Estimates for ideal, clean interfaces

Formula	Theory	Remark	Ideal work of separation [J m⁻²]
Fm-3m PtIn2(111) on P63/mmc Be(0001)	ML-predicted r²SCAN+rVV10	-	1.67
Fddd TiGe2(001) on Pnma ScAlO3(110)	ML-predicted r²SCAN+rVV10	this method failed a lab check: work of separation	1.66
Pm-3m ZrIr3(111) on C2/m MgV2O6(001)	ML-predicted r²SCAN+rVV10	this method failed a lab check: work of separation	1.65
Pt₃Te₄ (0001) (R-3m)/W (110) (Im-3m)	ML-predicted r²SCAN+rVV10	-	2.15
Pd (001) deposited on KMgF₃ (110)	ML-predicted r²SCAN+rVV10	this method failed a lab check: a work of adhesion's change between two substrates	0.59
TiAl₃ (001) (I4/mmm)/MnPt (001) (P4/mmm)	ML-predicted r²SCAN+rVV10	-	4.64
RbLuSe₂ (10-14) (R-3m)/Li₃Sb (111) (Fm-3m)	ML-predicted r²SCAN+rVV10	-	0.59
SrPd₅ (11-21) (P6/mmm)/La₂GeI₂ (0001) (R-3m)	ML-predicted r²SCAN+rVV10	this method failed a lab check: work of separation	0.72
CuAl₂ (101) (I4/mcm)/RhSi (100) (P2₁3)	ML-predicted r²SCAN+rVV10	-	2.77
TbN (100) (Fm-3m)/BaGeF₆ (10-10) (R-3m)	ML-predicted r²SCAN+rVV10	-	0.89
MoO₂ (10-1) (P2₁/c)/Ti₅Te₄ (100) (I4/m)	ML-predicted r²SCAN+rVV10	-	1.66
Ni₃Ge (111) (Pm-3m)/MgAu (111) (Pm-3m)	ML-predicted r²SCAN+rVV10	-	2.44
CuInSe₂ (110) (I-42d)/LiAlGe (110) (F-43m)	ML-predicted r²SCAN+rVV10	-	1.49
Fm-3m YB12(100) on Fm-3m HoS(100)	ML-predicted r²SCAN+rVV10	-	2.18
LaRhO₃ (100) (Pnma)/BaAu₂P₄ (001) (Fddd)	ML-predicted r²SCAN+rVV10	-	1.74
Fm-3m Ag(100) on Fm-3m GeTe(110)	ML-predicted r²SCAN+rVV10	this method failed a lab check: work of separation	1.11
Mo₅Ge₃ (100) (I4/mcm)/MoC (11-20) (P-6m2)	ML-predicted r²SCAN+rVV10	-	2.83
VNi₃ (001) (I4/mmm)/ZnAl₂S₄ (100) (Fd-3m)	ML-predicted r²SCAN+rVV10	this method failed a lab check: work of separation	2.52
TiS₃ (001) (P2₁/m)/Ba₂ZnN₂ (001) (I4/mmm)	ML-predicted r²SCAN+rVV10	-	0.77
V₃Ge (100) (Pm-3n)/InSe (0001) (P-6m2)	ML-predicted r²SCAN+rVV10	this method failed a lab check: work of separation	1.84
InGaP₂ (112) (P-4m2) [zincblende (110)]/CuInS₂ (110) (I-42d)	ML-predicted r²SCAN+rVV10	-	1.55
Ag (001) deposited on Ni₂B (101)	ML-predicted r²SCAN+rVV10	this method has passed no lab check, and failed one on pairs that react	2.69
MoP (10-10) (P-6m2)/Lu₂Ti₂O₇ (100) (Fd-3m)	ML-predicted r²SCAN+rVV10	this method failed a lab check: work of separation	1.1
Tm (10-10) (P6₃/mmc)/TaP (101) (I4₁md)	ML-predicted r²SCAN+rVV10	-	3.97
Ta₃S₂ (010) (Aem2)/Si₃N₄ (10-10) (P31c)	ML-predicted r²SCAN+rVV10	this method failed a lab check: work of separation	1.27
Cd (0001) deposited on YAlO₃ (001)	ML-predicted r²SCAN+rVV10	this method failed a lab check: a work of adhesion's change between two substrates	0.63
R-3m PtCoO2(0001) on Pm-3m SrHg(110)	ML-predicted r²SCAN+rVV10	-	3.86
HoHg (100) (Pm-3m)/Sb₂Te (0001) (P-3m1)	ML-predicted r²SCAN+rVV10	-	2.32
TiO₂ (112) (I4₁/amd)/BaSrTi₂O₆ (110) (I4mm) [perovskite (100)]	ML-predicted r²SCAN+rVV10	-	1.62
NbIr₃ (110) (Pm-3m)/HfGe₂ (001) (Cmcm)	ML-predicted r²SCAN+rVV10	-	4.24
LiH (100) (Fm-3m)/Si₃Ge (110) (P-4m2) [diamond structure (100)]	ML-predicted r²SCAN+rVV10	-	0.82
Pa-3 PdAs2(110) on Pnma ThSe2(101)	ML-predicted r²SCAN+rVV10	this method failed a lab check: work of separation	0.72